Within ML-r²SCAN+rVV10, a neutral vacant S site (VS) in tetragonal Bi₄P₆S₁₅ (space group P4/m) (S-rich) is found to have an E_form of 0.94 eV. Within ML-DFT (r2SCAN), Ta3Tc (space group P4/mmm) is found to have a plasma frequency of 6.59 eV. amorphous Mo85Zr15 oxide was studied in ML-r²SCAN with HSE06's shift (remark: a learned potential made the glass; this method failed a lab check), where its estimated Eg (Tauc) equals 3.96 eV. Within ML-r²SCAN, quasi-harmonic to first order, Sc3N2S (space group Pmmm) is found to have a direction-averaged linear expansion coefficient αL(300 K) computed with the r2SCAN functional of 8.8 ×10⁻⁶ K⁻¹. Within ML-DFT (r2SCAN), K3Ta3O6(SbO3)2 (space group P-62m) is found to have an average electron effective mass of 0.99 m_e. Within ML-r²SCAN+rVV10, amorphous Ge₂₅.₇Mg₆.₂B₄.₈O₆₀.₁N₃.₂ (remark: a learned potential made the glass) is found to have a mass density of 3.81 g/cm^3. a film of Ta(110) on BaO-terminated BaZrO₃(001) was studied in ML-r²SCAN+rVV10 with HSE06 band edges, where its φBn equals 0.45 eV. a Mg₃W electrode on SiO₂ was studied in ML-DFT (r2SCAN) (remark: a learned potential made the glass), where its ideal work of separation with unrelaxed surfaces equals 1.26 J m⁻². Within ML-r²SCAN+rVV10, without spin-orbit coupling, averaged at 300 K, over all directions, trigonal YCaSe₃ (space group P3̄1m) is found to have a ⟨mh*⟩ of 1.24 m_e. Within ML-r²SCAN+rVV10, tetragonal K₂TiI₂Cl₄ (space group I4/mmm) is found to have an incompressibility of 17.4 GPa. Cs3RbSi2Te6 (space group R-3) was studied in ML-r²SCAN+rVV10, where its average electron effective mass equals 1.38 m_e. Within ML-DFT (r2SCAN), a neutral vacant Y site (VY) in rhombohedral Y₃Pt₄ (space group R3̄) (Y-rich) is found to have an E_form of 3.92 eV. Within ML-r²SCAN+rVV10 with HSE06 band edges, hexagonal Sc₅Ge₃(101̄0) on top of perovskite GdScO₃(100) (remark: this method failed a lab check; 4f levels left out) is found to have a φBn of 1.90 eV. Pb on Ti's site in Sc2Ti2O7 (space group C2/m) was studied in an ML model of the study of a defect (r²SCAN, against HSE06's band edges) (remark: further charges may be stable), where its defect formation energy for a midgap Fermi level, minimized over the allowed atomic chemical potentials equals 1.71 eV. TiCd6Co2BrCl18 (space group Amm2) was studied in ML-r²SCAN+U+rVV10, where its estimated band gap equals 1.57 eV. Within ML-r²SCAN+rVV10, amorphous Al60Cr22Nb18 oxynitride with 28% N (remark: a learned potential made the glass) is found to have a mass density of 4.01 g/cm^3.